Rough figures, taken from calculations and perturbed at random.

Approximate r2SCAN | the Si–vacancy pair moving on the Nb sublattice in Nb (niobium) | solute-vacancy binding energy (positive if they attract) | 0.5 eV
The value we adopt for the approximate r2SCAN lowest energy found relative to the nearest pair (charge +2, 4.9 Å apart) of the Sn–Si complex (Sn_In–Si_Ga) in InGaZnO4 (IGZO) (No. 10, an ordered alloy) is -0.27 eV.
In the case of 1L-HfS2/1L-TiNBr (remark: this method failed a lab check: barrier for holes), the hole barrier from the lower sheet into the upper from approximate r2SCAN+rVV10 with HSE06 band edges is -0.3 eV.
Evaluating the conduction offset (film less substrate) for Pmn21 Cu2HgSiS4(110) on P63/m Ba4Ta2O9(10-12) with approximate r2SCAN+rVV10 with HSE06 band edges gives -1.90 eV.
Property: binding energy (positive if they attract) (between neutral defects); system: the vacancy–Ta complex (v_Se–Ta_W) in 2H-tungsten diselenide; approximate HSE06 value: about -0.12 eV.
